# Machine-learning estimates for real and hypothetical materials (not first-principles results)

We ran ML-r2SCAN meta-GGA on SrAu2S4 (I41/a) and found that its mean lattice thermal conductivity with one isotope of each element at 300 K by the Boltzmann equation in r2SCAN is 7.8 W/(m K).

We ran ML-r2SCAN meta-GGA on SnBa2O4 (P42/ncm, tetragonal) and found that its mean lattice thermal conductivity with one isotope of each element at 300 K by the Boltzmann equation in r2SCAN is 3.5 W/(m K).

When NiTh2S4 (P21) (at 300 K) is calculated with ML-r2SCAN meta-GGA, the isotopically pure lattice thermal conductivity is 1.64 W/(m K).

We ran ML-r2SCAN meta-GGA on PtCu2TiSr2O8 (C2, monoclinic) (at 300 K) and found that its isotopically pure lattice thermal conductivity is 3.6 W/(m K).

When Zn3BaS4 (Pm, monoclinic) is calculated with ML-r²SCAN+rVV10, the mean lattice thermal conductivity with one isotope of each element at 300 K by the Boltzmann equation in r2SCAN is 1.86 W/(m K).

When Sr2LiSiB3O9 (P63/m, hexagonal) (at 300 K) is calculated with ML-r2SCAN meta-GGA, the isotopically pure lattice thermal conductivity is 3.6 W/(m K).

When LuBa2SbO6 (Pc, monoclinic) (at 300 K) is calculated with ML-r2SCAN meta-GGA, the isotopically pure lattice thermal conductivity is 2.20 W/(m K).

When VCaRbO4 (P21/m, monoclinic) (at 300 K) is calculated with ML-r²SCAN+U, the isotopically pure lattice thermal conductivity is 1.13 W/(m K).

We ran ML-r2SCAN meta-GGA on TiCa3N3 (Cmcm, orthorhombic) (at 300 K) and found that its isotopically pure lattice thermal conductivity is 6.7 W/(m K).

When TaNdSrO5 (C2/c, monoclinic) is calculated with ML-r2SCAN meta-GGA, the mean lattice thermal conductivity with one isotope of each element at 300 K by the Boltzmann equation in r2SCAN is 2.18 W/(m K).

When NiBi2SrSe5 (C2/m, monoclinic) is calculated with ML-r2SCAN meta-GGA, the mean lattice thermal conductivity with one isotope of each element at 300 K by the Boltzmann equation in r2SCAN is 0.78 W/(m K).

We ran ML-r2SCAN meta-GGA on NbTaSi2N6 (P21/c, monoclinic) (at 300 K) and found that its isotopically pure lattice thermal conductivity is 14.5 W/(m K).

We ran ML-r²SCAN+rVV10 on Rb4Pd2Se9 (C2/c) and found that its mean lattice thermal conductivity with one isotope of each element at 300 K by the Boltzmann equation in r2SCAN is 0.52 W/(m K).

We ran ML-r2SCAN meta-GGA on Sn5In5Ba5S12O8 (P-1, triclinic) and found that its mean lattice thermal conductivity with one isotope of each element at 300 K by the Boltzmann equation in r2SCAN is 1.20 W/(m K).

When SrZnTe2 (I-42d) is calculated with ML-r²SCAN+rVV10, the mean lattice thermal conductivity with one isotope of each element at 300 K by the Boltzmann equation in r2SCAN is 0.53 W/(m K).

We ran ML-r²SCAN+rVV10 on kesterite ZnCu2GeTe4 and found that its mean lattice thermal conductivity with one isotope of each element at 300 K by the Boltzmann equation in r2SCAN is 9.8 W/(m K).

When SnCs5As3 (P21/c, monoclinic) (temperature: 300) is calculated with ML-r²SCAN+rVV10, the mean lattice thermal conductivity with one isotope of each element at 300 K by the Boltzmann equation in r2SCAN is 0.265 W/(m K).

When Nb2Mg3O8 (C2/m, monoclinic) is calculated with ML-r2SCAN meta-GGA, the mean lattice thermal conductivity with one isotope of each element at 300 K by the Boltzmann equation in r2SCAN is 11.0 W/(m K).

When AlAsO4 (P-1, triclinic) (at 300 K) is calculated with ML-r2SCAN meta-GGA, the isotopically pure lattice thermal conductivity is 12.2 W/(m K).

We ran ML-r2SCAN meta-GGA on Ta2ZnO6 (Imm2, orthorhombic) (temperature: 300) and found that its mean lattice thermal conductivity with one isotope of each element at 300 K by the Boltzmann equation in r2SCAN is 4.4 W/(m K).

We ran ML-r2SCAN meta-GGA on AlBa3N3 (P63/m, hexagonal) (at 300 K) and found that its isotopically pure lattice thermal conductivity is 2.39 W/(m K).

When Cu2TiO6Se (P-1, triclinic) is calculated with ML-r²SCAN+rVV10, the mean lattice thermal conductivity with one isotope of each element at 300 K by the Boltzmann equation in r2SCAN is 2.35 W/(m K).

When BeNH (P4/nmm, tetragonal) (temperature: 300) is calculated with ML-r²SCAN+rVV10, the mean lattice thermal conductivity with one isotope of each element at 300 K by the Boltzmann equation in r2SCAN is 77 W/(m K).

When Ta2CoBa3O9 (Cmcm, orthorhombic) (at 300 K) is calculated with ML-r²SCAN+U, the isotopically pure lattice thermal conductivity is 4.2 W/(m K).